Predictions of a model fitted to DFT for materials that may not exist.

TiIr/Si(110) was studied in ML-DFT (r2SCAN), where its interface energy equals 0.33 J/m^2.